Every entry in this file is a machine-learned estimate of what the listed functional would return, not a calculated or measured result. Some random noise has been added.

The neutral complex binding energy that ML-HSE06 assigns to the nearest-neighbour configuration of substitutional Re on the W site and the Pd-on-W substitution in WS2 (P63/mmc) is 0.68 eV.
The ML-HSE06 number for the pair binding energy (neutral charge states, negative if unbound) of the Pd interstitial directly beside substitutional As on the C site in 4H-SiC is about 1.05 eV.
[ML-HSE06] The defect-defect binding energy for H substituting for P and interstitial Al on neighbouring sites in zinc-blende GaP (remark: all defects neutral) is about 3.3 eV.
For one Y atom in place of a host Zn atom next to Cl occupying one S site in ZnS (F-43m), the association energy (energy released on pairing, with all species neutral) expected from ML-HSE06 is about 0.6 eV.
With the ML-HSE06 functional, the pairwise binding energy for one S atom in place of a host O atom next to one Pt atom in an interstitial position in β-Ga2O3 (remark: all defects neutral) works out to -0.2 eV.
For the centre in zinc-blende ZnSe resulting from the capture of interstitial Au by a vacancy on the Se sublattice, the ML-HSE06 neutral binding energy (referenced to the two isolated neutral defects, positive if pairing is favoured) is about 4.5 eV.
According to ML-HSE06, the binding energy (cost of moving the two defects far apart, all species neutral) for a single C atom replacing O with the F interstitial as its nearest neighbour in bixbyite Y2O3 equals 1.16 eV.
ML-HSE06 puts the binding energy (drop in energy from two distant neutral defects to one neutral pair) for a single vanadium atom replacing Hf next to one La atom in place of a host Hf atom in monoclinic HfO2 at about 4.77 eV.
The table lists the ML-HSE06 binding energy (separated minus paired, all defects neutral) for Al substituting for Ga and an interstitial Mo atom on neighbouring sites in GaP (F-43m) as 0.24 eV.
In the ML-HSE06 description of one Mg atom in place of a host Zn atom as a nearest neighbour of substitutional Ag on the Zn site in wurtzite ZnO, the defect-pair binding energy (all species neutral, positive for attraction) is 0.6 eV.
Checked the ML-HSE06 pair stabilization energy (energy saved by combining two neutral defects into a neutral complex) for the first-neighbour pair formed by interstitial B and Pd at an interstitial site in polar orthorhombic HfO2 and got 1.7 eV.
In this work, the pair dissociation energy (energy needed to split the neutral pair into isolated neutral defects) for a single Cr atom replacing Zr with a single Te atom replacing O as its nearest neighbour in ZrSiO4 at the ML-HSE06 level is 2.74 eV.
For the pair stabilization energy (energy saved by combining two neutral defects into a neutral complex) for Si at a site normally held by O adjacent to F on the O sublattice in CeO2, the ML-HSE06 value is 1.37 eV.
The value we adopt for the ML-HSE06 neutral binding energy (referenced to the two isolated neutral defects, positive if pairing is favoured) of the Ti_i defect next to an extra Cr atom between lattice sites in SnO is -0.5 eV.
We consider a pair of adjacent defects in bixbyite In2O3 comprising Bi on the O sublattice and one Si atom in place of a host O atom, for which the ML-HSE06 defect-pair binding energy (all species neutral, positive for attraction) is 0.01 eV.
The table lists the ML-HSE06 pair dissociation energy (energy needed to split the neutral pair into isolated neutral defects) for the first-neighbour pair formed by Fe occupying one Hf site and one C atom in place of a host O atom in HfZrO4 (Pc) as 3.0 eV.
For reference, the ML-HSE06 neutral binding energy (referenced to the two isolated neutral defects, positive if pairing is favoured) for rutile SnO2 with a vacant Sn site sitting right next to Sc at a site normally held by Sn is about -0.5 eV.
The ML-HSE06 value of the pair binding strength (energy by which the neutral pair lies below its separate neutral constituents) for interstitial Au directly beside one Ru atom in an interstitial position in zinc-blende CdTe is about 1.5 eV.
